Estimates, from a fitted model

# ML-estimated shear modulus [GPa]; ML-estimated enthalpy of formation from the elements [eV/atom]; ML-estimated melting point T_m [kelvin]; ML-estimated highest zone-center phonon frequency [cm⁻¹]
Ge2V is 107 -0.17 1400 288
Ga7Mg3Nd6O25P is 58 -3.0 1900 885
Sm2Mn3Cu9As7 is 40.1 -0.44 1300 248
CuPbSe2 is 15.3 -0.32 900 193
Cr6Si5 is 120 -0.29 1600 477
Sr(HO)2 is 19.6 -2.0 1000 3942
Mn3Al0.99N0.11C1.8 is 96 -0.21 1700 702
Cu2Ga0.09Ge0.91Se3 is 21.8 -0.31 990 287
Bi1.92Ru2O5.504Se1.376 is 50.1 -1.1 1300 593
Ba3FeP5Rb3Tb is 16.6 -0.9 1400 362
CsF3Zn is 23.0 -2.9 990 415
Ag4Cr3MoS14 is 16.1 -0.48 970 503
CaSc2 (P63/mmc) is 20.4 -0.04 1300 211
Ni2Sn2Zr is 46.5 -0.51 1500 268
N2S is 5.6 0.67 280 1767
Na3Y(DyO3)2 is 59 -3.1 2100 526